Surrogate-model predictions

tetragonal W5Si3 (100) deposited on orthorhombic BaMgF4 (010) was studied in surrogate r2SCAN+rVV10 (remark: this method failed a lab check: work of separation), where its work of interfacial separation equals 0.61 J/m^2.
cubic CuAu3 (111) deposited on hexagonal BeO (0001)B was studied in surrogate r2SCAN+rVV10 (remark: this method failed a lab check: work of separation), where its work of interfacial separation equals 0.83 J/m^2.